All results below come from a machine-learned surrogate that estimates what the named method would give; none is a calculation or measurement. Some random noise has been added.

ML-estimated HSE06 E_bind (neutral defects, positive if bound) for Se on Si's site next to interstitial Au in zinc-blende SiGe (F-43m, an ordered alloy): 1.5 eV.
The ML-estimated r2SCAN functional places the dopant segregation energy for an interface between Tl and Si(100) containing Mg on the Si sublattice (remark: an idealized interface) at -2.9 eV.
With ML-estimated HSE06, the binding energy (positive if they attract) (between neutral defects) for a nearest-neighbor Si$_{\mathrm{Se}}$–As$_{\mathrm{Zn}}$ pair in cubic ZnSe is 3.1 eV.
The table lists the ML-estimated r2SCAN segregation energy (final minus initial energy as the dopant leaves the semiconductor interior for the best interface site) for one Zn atom in place of a host Si atom at the boundary between Si(100) and a film of Pt$_2$Sn$_3$ (relaxed from COD 1522860) (remark: an idealized interface) as -1.97 eV.
Method: ML-estimated HSE06; property: attachment energy (one extra neutral interstitial joining a neutral cluster, positive if bound); structure: Zn at an interstitial site added to the vacancy-dopant cluster Bi3V in Ge; value: 2.6 eV.
Entry for Ag(001) on BaF$_2$(111) (fluorite type) with Zr at an areal density of 2.0 nm^-2 trapped beneath the film (remark: this method failed a lab check: a work of adhesion's change between two substrates): ML-estimated r2SCAN+rVV10 relaxed separation work = 0.93 J/m2.
Our ML-estimated r2SCAN estimate of the work of separation (relaxed, with the impurity staying on whichever surface gives the lower energy) for the Mo(110)-on-AlPO$_4$(10-12) (berlinite type) interface carrying B at 10.4 atoms per nm² (remark: not checked against measurements) is 0.6 J/m2.
Going by ML-estimated r2SCAN, the segregation energy per dopant atom for an interface between CoSi$_2$ and Ge(100) containing the W interstitial (remark: an idealized interface) should be -4.31 eV.
Result for a Hf atom occupying a Ga lattice site paired with Pd at an interstitial site in GaP, ML-estimated HSE06 level, binding energy E$_b$ (energy cost of separating the pair) for neutral pair from neutral constituents: 0.7 eV.
Method: ML-estimated r2SCAN; property: segregation energy (negative when the best interface site is more stable than a site inside the semiconductor); structure: the Bi-on-Si substitution at the junction of Al (fcc) and Si(111) (remark: an idealized interface); value: -0.6 eV.
